Calculated results with some random noise added

crystal  case  theory  remark  ε(+2/0) − E_V [eV]
corundum (Al2O3)  substitutional C on the O site paired with La substituting for Al at nearest-neighbour distance  approximate HSE06  the host may rearrange around C_O–La_Al(+2)  3.97